# Surrogate-model predictions

Sr3Y3Cu2 (Pm-3n), (2 1 1)-oriented surface by ML-r²SCAN => E_vac − EF 2.7 eV